These notes report only estimates from a machine-learned model of what the named methods would give, not calculations or measurements. Some random noise has been added.

Using ML-predicted HSE06, we find that the neutral-pair binding energy for the Mo interstitial paired with one Co atom in an interstitial position at nearest-neighbour distance in monoclinic ZrO2 is -0.35 eV.
As for the RuAl(110)-on-fluorite-type CaF2(110) interface carrying a sheet density of 8.4e14 C atoms per cm² (remark: not checked against measurements), the relaxed work of adhesion with ML-predicted r2SCAN comes out at about 0.4 J/m2.
Note that the ML-predicted HSE06 interstitial-to-cluster binding energy for an interstitial F atom bound to a cluster of one Si substituted next to a vacancy in Ge (Fd-3m) (remark: all defects neutral) is about 2.6 eV.
The value we adopt for the ML-predicted r2SCAN interface segregation energy (referenced to the dopant inside the semiconductor, negative if the best interface site attracts it) of substitutional In on the Si site at the interface of Si(111) with an overlayer of V3Sn (remark: an idealized interface) is about -1.5 eV.
At the ML-predicted HSE06 level, the pairwise binding energy for an empty Cd lattice site directly beside a single H atom replacing Te in zinc-blende CdTe (remark: all defects neutral) is about 1.66 eV.
If ML-predicted r2SCAN+rVV10 is used for ZrO2(001) (baddeleyite structure) coated with Ni(111), with F at 5.0 atoms per nm² at the boundary (remark: this method failed a lab check: a work of adhesion's change between two substrates), the resulting relaxed separation work is about 1.7 J/m2.
